Machine-learning estimates for possibly hypothetical materials (not calculations).

At the ML-HSE level, W on Ta's site in ZnTa2O6 in Pbcn (remark: further charges may be stable) shows a transition level above valence band (+1/0) of 3.7 eV. According to an ML model of the study of a defect (r2SCAN, against HSE06's band edges, with one trapped carrier's self-interaction removed), the $\mathrm{N_{i}}$ defect in orthorhombic BaGeO$_3$ in Pnma, no. 62 (remark: further charges may be stable) has a defect's formation energy in mid-gap, under the growth that favours it of 4.7 eV. At the ML-r²SCAN level, rhombohedral Cd$_2$BaLi$_6$O$_6$ in R$\bar{3}$, no. 148 shows an energy of formation of -1.8 eV per atom. At the ML-r2SCAN with HSE06 band edges level, Pb on Rb's site in Rb2PbTe3O12 in Pbcn (in the growth that favours it most) (remark: further charges may be stable) shows a formation energy with Fermi level in mid gap of 0.5 eV.